Crystal & Theory & Remark & Estimated E$_{g}$ (Tauc) [eV] \\
\hline
SiAlO$_{x}$N$_{y}$ glass (Si:Al = 88:12, O:N = 72:28) & ML-r²SCAN with HSE06's shift & a learned potential made the glass; this method failed a lab check & 5.67 \\
amorphous Si72Mo28 oxynitride with 30% N & ML-r²SCAN with HSE06's shift & a learned potential made the glass; this method failed a lab check & 3.59 \\